These calculated values have been blurred a little, so none is exact.

If approximate r²SCAN+rVV10 with HSE06 band edges is used for 1L-SnS2/1L-Bi2Te2Se (remark: this method failed a lab check: barrier for holes), the resulting E_v(Bi2Te2Se) - E_v(SnS2) is 1.89 eV.
Using approximate r²SCAN+rVV10 with HSE06 band edges, we find that the E_v(PtTe2) - E_v(SnSb2Te4) for 1L-SnSb2Te4/1L-PtTe2 (remark: this method failed a lab check: barrier for holes) is -0.01 eV.
The approximate r²SCAN+rVV10 with HSE06 band edges E_v(GeI2) - E_v(phosphorene) for 1L-phosphorene/1L-GeI2 (remark: this method failed a lab check: barrier for holes) is -0.89 eV.
The approximate r²SCAN+rVV10 with HSE06 band edges number for the E_v(In2Se3-oct) - E_v(ZrNBr) of ZrNBr on In2Se3-oct (remark: this method failed a lab check: barrier for holes) is 0.4 eV.
Going by approximate r²SCAN+rVV10 with HSE06 band edges, the E_v(PtS2) - E_v(SnS2) for SnS2 on PtS2 (remark: this method failed a lab check: barrier for holes) should be about 0.48 eV.
For 1L-Mo0.5W0.5Te2/1L-MoS2 (remark: this method failed a lab check: barrier for holes), we find the approximate r²SCAN+rVV10 with HSE06 band edges E_v(MoS2) - E_v(Mo0.5W0.5Te2) to be about -1.6 eV.
Modelling Mo0.5W0.5Te2 on MoSe2 (remark: this method failed a lab check: barrier for holes) with approximate r²SCAN+rVV10 with HSE06 band edges, one finds that the E_v(MoSe2) - E_v(Mo0.5W0.5Te2) is -0.4 eV.
